{"formula": "Pd4Ir3Sb", "sg": "I4/mmm", "xc": "ML-r2SCAN", "plasma frequency ωp [eV]": 4.0}